Rough figures, taken from calculations and perturbed at random

* monoclinic hafnium(IV) oxide, substitutional Sr impurity at the Hf site adjacent to the Li interstitial: approximate HSE06 (remark: the host may rearrange around Sr_Hf–Li_i(+2); a lower state of Sr_Hf–Li_i(+2) may be missing; the host may rearrange around Sr_Hf(+1)) binding energy for (Sr_Hf-Li_i) (q = +2) formed from Sr_Hf (q = +1) + Li_i (q = +1) (positive if bound) 0.53 eV